Surrogate-model predictions

compound, space group, case, method, result
beta-gallia, "C2/m, no. 12", C–Mo defect pair (C_O–Mo_Ga), ML-predicted DFT-HSE06, complex binding energy (energy cost of separating the pair) for (C_O–Mo_Ga) (q = +2) from C_O (q = 0) + Mo_Ga (q = +2) 0.69 eV
4H-carborundum, -, O–Sc defect pair (O_C–Sc_Si), ML-predicted DFT-HSE06, complex binding energy (energy cost of separating the pair) for E_F = E_v + E_g/2 2.41 eV
alpha-aluminium oxide, -, F–Ta defect pair (F_O–Ta_Al), ML-DFT-HSE06, complex binding energy (energy cost of separating the pair) for (F_O–Ta_Al) (q = 0) from F_O (q = +1) + Ta_Al (q = -1) 1.11 eV